ML-DFT-r2SCAN gives CoGeF4 (P1) (remark: without LO-TO splitting) a highest zone-center phonon of 553 cm-1.
ML-DFT-r2SCAN gives UPa<sub>6</sub>N<sub>12</sub> (P-1, no. 2) (remark: without LO-TO splitting) a highest zone-center phonon of 731 cm-1.
ML-r²SCAN+rVV10 predicts that YbO<sub>2</sub>H<sub>2</sub>Br (Cm, no. 8) (remark: without LO-TO splitting) has a highest zone-center phonon of 3703 cm-1.
ML-r²SCAN+rVV10 predicts that RaWSeCl6 (Fm-3m) (remark: without LO-TO splitting) has a highest zone-center phonon of 340 cm-1.